Neural-network predictions for materials that may not exist (not calculations).

| crystal | symmetry | method | result |
|---|---|---|---|
| Nd3MgAlNi2O6 | P-6m2 | ML-DFT (r2SCAN) | interband ε2 at 0.75 eV 4.76 |
| SrAl2C2 | Amm2 | ML-hybrid DFT (HSE06) | estimated energy gap including spin-orbit interaction 1.31 eV |